At the ML-r²SCAN shifted to the HSE06 gap level, ordered Cs0.5Li0.5GaH4 in R-3, no. 148 shows a refractive index at 589 nm (across c) of 1.71.
At the ML-r²SCAN shifted to the HSE06 gap level, CsCd4AsP2 in R-3m, no. 166 shows a refractive index at 589 nm (across c) of 3.97.
At the ML-r²SCAN shifted to the HSE06 gap level, YSnSbO6 in P-31c, no. 163 shows a refractive index at 589 nm (across c) of 1.92.
According to ML-r²SCAN+U shifted to the HSE06 gap, K2AgAsO6 in I4/m, no. 87 has a refractive index at 589 nm (across c) of 3.01.
According to ML-r²SCAN shifted to the HSE06 gap+SOC, Ba3Po2O in P-3m1 has a refractive index at 589 nm (across c) of 2.85.
According to ML-r²SCAN shifted to the HSE06 gap, SrMgCd2O4 in I-42m, no. 121 has a refractive index at 589 nm (across c) of 2.05.
At the ML-r²SCAN shifted to the HSE06 gap level, NaCeOSe in P-6m2 shows a refractive index at 589 nm (across c) of 2.15.
At the ML-r²SCAN+rVV10 shifted to the HSE06 gap level, Na2InAgBr6 in R3, no. 146 shows a refractive index at 589 nm (across c) of 2.02.
According to ML-r²SCAN shifted to the HSE06 gap, Ca(GaH4)2 in P4_2/m, no. 84 has a refractive index at 589 nm (across c) of 1.86.
According to ML-r²SCAN+U shifted to the HSE06 gap, MnGeWO6 in P4_2nm, no. 102 has a refractive index at 589 nm (across c) of 2.58.
According to ML-r²SCAN shifted to the HSE06 gap, ErHSe in P-6m2 has a refractive index at 589 nm (across c) of 2.97.
At the ML-r²SCAN+rVV10 shifted to the HSE06 gap level, Nb3SBr3Cl4 in P3m1, no. 156 shows a refractive index at 589 nm (across c) of 2.40.